# Output of a DFT surrogate for possibly hypothetical materials

Within ML-DFT-r2SCAN, F18K6MnNa2Pt3 (I4/mmm) is found to have an estimated band gap Eg of 1.57 eV.

Within ML-DFT-r2SCAN, La2LiSc3Sn4 (P-4m2) is found to have an estimated band gap Eg of 0.00 eV.

amorphous SiSrScON (27.9 at.% Si, 10.2 at.% Sr, 2.9 at.% Sc, 36.6 at.% O and 22.4 at.% N) was studied in an ML model of a learned potential, where its dens. equals 3.26 g cm⁻³.

Li2SnSiS4 (Cm) was studied in ML-r²SCANh (remark: without LO-TO splitting), where its highest Γ-point phonon frequency equals 544 cm-1.